Estimated by a model fitted to DFT

We ran surrogate DFT-HSE06 on a Na–Ti defect pair (NaHf–TiHf) in polar orthorhombic hafnia in Pca21 (remark: shallow levels aren't counted) and found that its transition level ε(-/3-) measured from the VBM is 1.65 eV.
We ran surrogate DFT-HSE06 on Ge on Al's site next to Mg on Al's site in theta-Al2O3 in C2/m and found that its complex binding energy for Fermi level in the middle of the gap (positive means attraction) is 0.6 eV.